glassy B₂₅.₃Si₅.₉P₅.₅O₆₃.₄
functional: ML-r²SCAN with HSE06's shift
remark: a learned potential made the glass; this method failed a lab check
predicted Eg (Tauc): 7.78 eV